Provenance: each value below was estimated by a machine-learned model emulating the named method, and none was calculated or measured. Some random noise has been added.

What does ML-predicted HSE06 hybrid DFT give for the trap binding energy (last interstitial only, all species neutral, positive if trapped) of Mo at an interstitial site held at the As4V cluster in diamond-cubic Ge (Fd-3m)? about 2.0 eV.
The ML-predicted HSE06 hybrid DFT data give the binding energy (positive if they attract) (between neutral defects) for a nitrogen interstitial defect neighboring a vanadium interstitial defect in theta-Al2O3 as 5.31 eV.
The pairing energy (positive = bound) for neutral pair from neutral constituents that ML-predicted HSE06 hybrid DFT assigns to Nb on Si's site next to interstitial Ru in diamond cubic Si (Fd-3m) is about 1.5 eV.
Modelling the (Nb_Si + B_i) complex in zincblende Si0.5Ge0.5 (an ordered alloy) with ML-predicted HSE06 hybrid DFT, one finds that the pair binding energy for neutral pair from neutral constituents (> 0 is attractive) is about 1.6 eV.
Estimated E_bind (positive means attraction) for neutral pair from neutral constituents for a N atom occupying an O lattice site paired with a Se atom occupying an O lattice site in cubic Sc2O3 (Ia-3) (ML-predicted HSE06 hybrid DFT): about 0.1 eV.
Checked the ML-predicted r2SCAN meta-GGA solute segregation energy (energy with the dopant at its preferred interface site less that with it in the semiconductor) for substitutional B on the Si site at the junction of Nb₃Au₂ and SiGe(110) (remark: an idealized interface) and got -1.05 eV.
Evaluating the interfacial work of separation for Ag(111) deposited over 8.9 atoms of O per square nanometre on Ta₃N₅(110) (pseudobrookite structure) (remark: this method failed its lab check) with ML-predicted r2SCAN+rVV10 gives about 1.55 J/m².
Our ML-predicted r2SCAN meta-GGA estimate of the bulk-to-interface transfer energy (dopant energy at the best interface site minus that in the semiconductor) for an extra Mn atom between lattice sites at the Ru/Si(110) interface (remark: an idealized interface) is -3.37 eV.
